Approximate values from a learned model for possibly hypothetical materials (not calculations).

ML-r²SCAN, quasi-harmonic to first order run on Ni3Zn (#221) finished: direction-averaged linear expansion coefficient α_L(300 K) computed with the r2SCAN functional = 12.5 10⁻⁶/K
ML-r²SCAN run on Hf2Au/InAlAs2(110) stack finished: interface energy = 0.44 J m-2
an ML model of a learned potential run on amorphous Si45Ta29Y26 oxide finished: density = 4.64 g cm⁻³
ML-HSE06 run on MgCdSi2P4 (I-4), Ga on Mg's site (remark: further charges may be stable) finished: ε(+/0) − E_v = 2.10 eV
ML-r²SCAN+rVV10 run on bilayer TiNbTe4 (remark: this method failed a lab check) finished: work of separation W_sep = 0.371 J m-2
ML-r²SCAN run on Ta (Im-3m), dilute Sr solute finished: solution enthalpy referenced to the pure solute element = 4.22 eV
ML-r²SCAN with HSE06 band edges run on CaZn(CO3)2 (#148), O_i, in the growth that favours it most (remark: further charges may be stable) finished: formation energy (E_F = E_g/2) = 2.41 eV
ML-HSE06 run on K27Li5Zn32 (#1) finished: estimated band gap E_g = 0.04 eV